Estimated by a model fitted to DFT

Task: estimate the ML-predicted r2SCAN+rVV10 result for Fm-3m Na2Te(110) on R-3m KSmS2(10-14).
Answer: interface separation energy 0.36 J/m^2

Task: estimate the ML-predicted r2SCAN+rVV10 result for C40 tantalum digermanide (10-10) on tetragonal lanthanum oxytelluride (102) (remark: this method failed a lab check: work of separation).
Answer: interface separation energy 1.33 J/m^2

Q: What does ML-predicted r2SCAN+rVV10 give for rhombohedral B13C2(01-15) on tetragonal AlInAs2(001) [zincblende (100)] (remark: this method failed a lab check: work of separation)?
A: The interface separation energy is 1.45 J/m^2.

Task: estimate the ML-predicted r2SCAN+rVV10 result for zircon-type hafnium silicate (100) on trigonal MgAl2C2(0001).
Answer: interface separation energy 1.27 J/m^2

Task: estimate the ML-predicted r2SCAN+rVV10 result for Im-3m Na(100) on R3m InSe(0001) (remark: this method failed a lab check: work of separation).
Answer: interface separation energy 0.56 J/m^2

Q: What does ML-predicted r2SCAN+rVV10 give for cubic hafnium nitride (100) on hexagonal chromium disilicide (10-10) (remark: this method failed a lab check: work of separation)?
A: The interface separation energy is 3.1 J/m^2.

Task: estimate the ML-predicted r2SCAN+rVV10 result for tetragonal CoGa3(001) on B2 HoMg(100).
Answer: interface separation energy 3.17 J/m^2

Task: estimate the ML-predicted r2SCAN+rVV10 result for nickel(001) on top of zirconium monosilicide (111) (remark: this method has passed no lab check, and failed one on pairs that react).
Answer: work of interfacial separation per unit area 4.13 J/m^2

Task: estimate the ML-predicted r2SCAN+rVV10 result for cubic sodium selenide (111) on cubic zinc selenide (110).
Answer: interface separation energy 0.26 J/m^2

Task: estimate the ML-predicted r2SCAN+rVV10 result for Pm-3m TiTc(110) on Pm-3m PdCu3(110).
Answer: interface separation energy 3.86 J/m^2

Task: estimate the ML-predicted r2SCAN+rVV10 result for perovskite calcium stannate (001) on α-Ge3N4(10-10).
Answer: interface separation energy 2.13 J/m^2

Task: estimate the ML-predicted r2SCAN+rVV10 result for hexagonal dysprosium(0001) on fluorite-type nickel disilicide (110).
Answer: interface separation energy 3.37 J/m^2

Task: estimate the ML-predicted r2SCAN+rVV10 result for silicon carbide (110) (F-43m) on antiperovskite Na3OCl(100).
Answer: interface separation energy 2.54 J/m^2

Task: estimate the ML-predicted r2SCAN+rVV10 result for cubic LaRh2(110) on fcc gold(111).
Answer: interface separation energy 2.96 J/m^2

Q: What does ML-predicted r2SCAN+rVV10 give for P-4m2 AlGaAs2(100) [zincblende (110)] on Pnma P2O5(100)?
A: The interface separation energy is 0.35 J/m^2.

Task: estimate the ML-predicted r2SCAN+rVV10 result for P-6m2 MoP(0001) on P63/mmc MoSe2(0001) (remark: this method failed a lab check: work of separation).
Answer: interface separation energy 2.14 J/m^2